compound  functional  interfacial energy [J/m2]
Mo/O-terminated diamond(111) metal-semiconductor junction  ML-DFT (r2SCAN)  -3.78